Formula	Space group	Theory	B_0 [GPa]
Mg2Ni4C	I41/amd, #141	ML-DFT-r2SCAN	147
Ta2VF4	Immm, #71	ML-DFT-r2SCAN	66